Neural-network predictions for possibly hypothetical materials

Ti2Nb18Ag3Bi4TeMo2 in I4mm by ML-r2SCAN => plasma energy 2.94 eV
In5P2Te4 in C2/m, no. 12 by ML-r2SCAN => Drude plasma frequency calculated with r2SCAN 2.79 eV
TiFe2Be4 in I4/mmm, no. 139 by ML-r2SCAN => plasma energy 3.74 eV
Zr2Fe2CoPtAl2 in P-4m2, no. 115 by ML-r2SCAN => plasma energy 2.91 eV
Ni2CuPtO8 in P2/m, no. 10 by ML-r2SCAN+U => plasma energy 1.92 eV
RhAu3 in C2/m, no. 12 by ML-r2SCAN => plasma energy 4.67 eV
TbTa4Ti in Pbcm, no. 57 by ML-r2SCAN => plasma energy 2.90 eV
Ni3Ga2Ir in Cmmm, no. 65 by ML-r2SCAN => plasma energy 3.93 eV
NbCrB in Pnma, no. 62 by ML-r2SCAN => plasma energy 3.29 eV
Zr16ScSi5 in R-3m, no. 166 by ML-r2SCAN => plasma energy 2.36 eV
Sc2B in R3m by ML-r2SCAN => plasma energy 2.64 eV
BaZrSb in I4/mmm, no. 139 by ML-r2SCAN+rVV10 => plasma energy 2.49 eV
Ta5Al2Zn3Pt30 in P4/mmm, no. 123 by ML-r2SCAN => plasma energy 2.37 eV
YbCuZn2 in Cmcm, no. 63 by ML-r2SCAN => plasma energy 4.44 eV
La4SnGeAs in Ibca, no. 73 by ML-r2SCAN => plasma energy 1.63 eV
Sc3Ga9Sb8As4 in Immm, no. 71 by ML-r2SCAN => plasma energy 1.37 eV
Cu11Ag9 in P21/m, no. 11 by ML-r2SCAN => plasma energy 7.51 eV
CaPt3Cu8 in R3m, no. 160 by ML-r2SCAN => plasma energy 4.43 eV
Nd2Sc15MnFe3Ge16 in P-4m2, no. 115 by ML-r2SCAN => plasma energy 1.57 eV
Gd15InPd9Au4 in P-1 by ML-r2SCAN => plasma energy 2.35 eV
BaCa2Mg8V4Ge9 in Pm by ML-r2SCAN => plasma energy 1.30 eV
VNi9Ge2 in P4/mmm by ML-r2SCAN => plasma energy 2.03 eV
Sc8Nb4Se3S6N3 in R3, no. 146 by ML-r2SCAN => plasma energy 1.86 eV
BaSm6Zn2 in P4/mmm, no. 123 by ML-r2SCAN => plasma energy 2.29 eV
Si2IrGa2 in P4/mbm, no. 127 by ML-r2SCAN => plasma energy 4.71 eV
TiPdPt4 in Cmmm by ML-r2SCAN => plasma energy 4.63 eV
Sr2Pd5Ge4 in Fmmm, no. 69 by ML-r2SCAN => plasma energy 3.80 eV
Ni2Pd6Pt in C2/m, no. 12 by ML-r2SCAN => plasma energy 4.88 eV
CaFeNiGe2 in I-4m2, no. 119 by ML-r2SCAN => plasma energy 2.50 eV
Ba3Mg2Ni4 in C222, no. 21 by ML-r2SCAN => plasma energy 2.25 eV
Ba5Ca2 in C2/c by ML-r2SCAN => plasma energy 1.08 eV
V12Rh36B in P321, no. 150 by ML-r2SCAN => plasma energy 3.42 eV